Rough figures, taken from calculations and perturbed at random

* α-Al2O3, nearest-neighbor pair of substitutional Zn on the Al sublattice and a N_O substitution: approximate HSE06 binding energy (positive if they attract) (between neutral defects) 1.54 eV
* wurtzite GaN (space group P63mc), N interstitial and As occupying one N site side by side: approximate HSE06 (remark: As_N–N_i(+3) has rearranged away from the named sites) stabilization energy of the pair in As_N(+1) + N_i(+2) → As_N–N_i(+3) 1.4 eV
* AlN (space group P63mc), migration of interstitial Fe, wurtzite, charge 0, unpaired electrons: 2: approximate r2SCAN (remark: 2 of the search's elastic bands or relaxations gave no result, which could hide a lower path) diffusion barrier (within the (0 0 1) plane) 1.25 eV
* polar orthorhombic HfO2, C on O's site next to F on O's site: approximate HSE06 binding energy of the pair in charge state -1 0.28 eV